# Learned estimates of DFT results (not simulated directly)

Calculations on the (010) surface of ErBiS3 (Pna21) with ML-DFT (r2SCAN) yield a surface formation energy of 0.51 J/m².